Q: What does ML-r²SCAN+rVV10 give for CsW2(NO2)F14 (space group Pa-3)?
A: The me* is 40 m_0.

Task: estimate the ML-r²SCAN+rVV10 result for C15H12N2Se4Cr (space group P-1, no. 2).
Answer: me* 6 m_0

Task: estimate the ML-r2SCAN result for GeNiO7SiTi (space group Pmn2_1, no. 31).
Answer: me* 5 m_0

Task: estimate the ML-r²SCAN+rVV10 result for K3NbS4 (space group Pnma, no. 62).
Answer: me* 2.6 m_0

Task: estimate the ML-r2SCAN result for InN8Sr3Ta3 (space group R-3m, no. 166).
Answer: me* 0.4 m_0

Q: What does ML-r²SCAN+U give for F12K2NaV3 (space group R-3, no. 148)?
A: The me* is 37 m_0.

Task: estimate the ML-r²SCAN+rVV10 result for Ge12H12MgO6 (space group C2/c, no. 15).
Answer: me* 1.0 m_0

Q: What does ML-r²SCAN+rVV10 give for LaInI6 (space group Pbcn)?
A: The me* is 1.3 m_0.

Task: estimate the ML-r²SCAN+rVV10 result for K2AgTaTe4 (space group Fddd).
Answer: me* 1.4 m_0

Q: What does ML-r2SCAN give for BH6Na3 (space group P-1, no. 2)?
A: The me* is 0.7 m_0.

Task: estimate the ML-r²SCAN+rVV10, without spin-orbit coupling, over all directions result for BiS6Y3 (space group Pnma, no. 62).
Answer: me* 1.2 m_0

Task: estimate the ML-r2SCAN result for B3IO9Sr5 (space group C222_1, no. 20).
Answer: me* 0.5 m_0